Surrogate-model predictions

With surrogate HSE06, we obtain for C on N's site next to Sn on Si's site in Si2N2O (space group Cmc21) (remark: shallow levels aren't counted) a transition level above valence band (-1/-3) of 5.71 eV.

With surrogate HSE06, we obtain for migration of the manganese interstitial in Li1 O3 Ta1 (space group R3c, rhombohedral) (rhombohedral, +3 charge state) a migration barrier of 1.6 eV.

With estimated HSE06, we obtain for a substitutional carbon impurity at the silicon site next to a substitutional sulfur impurity at the nitrogen site in beta-Si3N4 (remark: shallow levels aren't counted) a transition level below conduction band (-1/-3) of 0.89 eV.

With ML-HSE06, we obtain for the oxygen–vacancy pair moving on the silicon sublattice in C1 Si1 (space group F-43m, cubic) (3C, neutral) a migration barrier of 7.08 eV.

Calculations on a substitutional calcium impurity at the gallium site next to interstitial vanadium in wurtzite GaN with estimated HSE06 yield a binding energy (positive if they attract) (Fermi level at mid-gap) of 1.62 eV.

Calculations on a substitutional calcium impurity at the gallium site next to interstitial nitrogen in zinc-blende GaAs (space group F-43m, cubic) with estimated HSE06 yield a binding energy (positive if they attract) (Fermi level at the conduction band's bottom) of -0.09 eV.

Calculations on the hafnium–vacancy pair moving on the zinc sublattice in Se1 Zn1 (space group F-43m, cubic) (zinc-blende, neutral) with ML-r²SCAN yield a migration barrier of 1.6 eV.

Calculations on migration of the tantalum interstitial in Al2 O3 (space group C2/m, monoclinic) (θ-phase, +2 charge state) with estimated r²SCAN yield a migration barrier of 1.4 eV.

Calculations on a substitutional titanium impurity at the hafnium site next to interstitial copper in monoclinic HfO2 with ML-HSE06 yield a binding energy (positive if they attract) (between neutral defects) of 2.06 eV.

With surrogate HSE06, we obtain for a substitutional nickel impurity at the gallium site next to a substitutional tin impurity at the indium site in CuAu-type InGaAs2 (compositionally ordered alloy) a binding energy (positive if they attract) (Fermi level at the valence band's top) of 0.21 eV.

Calculations on H on C's site next to Ti on C's site in C (space group Fd-3m) with ML-predicted HSE06 (remark: shallow levels aren't counted) yield a transition level above valence band (0/-1) of 1.83 eV.

Calculations on a substitutional iron impurity at the zirconium site next to a substitutional yttrium impurity at the zirconium site in m-ZrO2 with ML-HSE06 yield a binding energy (positive if they attract) (Fermi level at the host's own trapped hole's level) of 0.4 eV.